Machine-learning estimates, not calculations

formula & space group & system & method & result \\
\hline
SiC & P63mc & rhenium migration by the vacancy mechanism, 4H, on Si's site, paired with a vacancy of Si, charge -1 & ML-predicted r2SCAN & diffusion barrier 4.03 eV \\
SnO2 & P42/mnm & interstitial H diffusion, rutile, charge -1 & surrogate r2SCAN & diffusion barrier 0.67 eV \\
Al2O3 & C2/m & interstitially diffusing Nb, q = +3, θ-phase & surrogate HSE06 & migration barrier 1.58 eV \\
zinc-blende InP & - & Ni interstitial, q = 0 & ML-estimated HSE06 & migration barrier 0.71 eV \\
zinc-blende GaSb & - & 0 state of Re(Ga) diffusing via V(Ga) & ML-estimated r2SCAN & migration barrier 1.78 eV \\
zinc-blende CdTe & - & W interstitial, q = +4 & ML-estimated r2SCAN & migration energy 1.43 eV \\
MgO & Fm-3m & mobile interstitial C in charge state -2, rock-salt & ML-HSE06 & migration energy 2.34 eV \\
ZnO & P63mc & N migration by the interstitial mechanism, wurtzite, charge -1 & estimated r2SCAN & rate-limiting migration barrier 1.54 eV \\
ZnTe & F-43m & Y hopping via vacancies, zinc-blende, on Zn's site, paired with a vacancy of Zn, charge -1 & estimated HSE06 & migration enthalpy 1.49 eV \\
ZrO2 & - & vacancy-assisted B on Zr sites (with V_Zr) with charge -5, monoclinic & ML-HSE06 & migration barrier 2.43 eV \\
GaP & - & -3 state of Y_Ga bound to a nearest-neighbour Ga vacancy, zinc-blende & ML-estimated HSE06 & migration barrier 2.37 eV \\
LiTaO3 & - & interstitial Bi atom [+1], rhombohedral & surrogate r2SCAN & energy barrier for diffusion (excluding formation) 1.32 eV \\